# Learned estimates of DFT results for possibly hypothetical materials (not simulated directly)

Calculations on BiCu2SiS4 [P3_121, trigonal] with ML-HSE06 yield an estimated VBM–CBM gap of 1.7 eV.
With ML-HSE06, we obtain for CsScS2 [C2/c, monoclinic] an estimated VBM–CBM gap of 3.8 eV.
With ML-HSE06, we obtain for PdNiP [P-62m, hexagonal] an estimated VBM–CBM gap of 0.0 eV.
With ML-HSE06, we obtain for K4ZnTeO6 [C2, monoclinic] an estimated VBM–CBM gap of 3.9 eV.